Surrogate-model predictions

We ran ML-estimated r2SCAN+rVV10 on I4/mmm Ba2ZrO4(001) on Fddd Ag2SeO4(001) and found that its work of separation is 0.83 J/m².
We ran ML-estimated r2SCAN+rVV10 on Pm-3m MgPd (100) on a Pm-3m Ni3Ge (110) substrate and found that its work of separation is 3.35 J/m².
We ran ML-estimated r2SCAN+rVV10 on Cmcm Pd3Te2 (021) on a P4/nmm LaCuOS (001) substrate (remark: this method failed a lab check: work of separation) and found that its work of separation is 1.34 J/m².
We ran ML-estimated r2SCAN+rVV10 on P21/c Pd7Se2 (001) on a P42/nmc ZrO2 (100) substrate (remark: this method failed a lab check: work of separation) and found that its work of separation is 0.95 J/m².
We ran ML-estimated r2SCAN+rVV10 on I-4 Ti3Ge (110) on a P63/mmc Os (10-10) substrate and found that its work of separation is 4.93 J/m².
When Im-3m Cs (110) on a Fm-3m CeO2 (110) substrate is calculated with ML-estimated r2SCAN+rVV10 (remark: this method failed a lab check: work of separation), the work of separation is 0.85 J/m².
When Pm-3m ZrIr3 (100) on a P-3m1 CaMg2Bi2 (0001) substrate is calculated with ML-estimated r2SCAN+rVV10 (remark: this method failed a lab check: work of separation), the work of separation is 2.9 J/m².
When Fm-3m TaC (100) on an I4/m Ti4O5 (001) substrate is calculated with ML-estimated r2SCAN+rVV10, the work of separation is 2.37 J/m².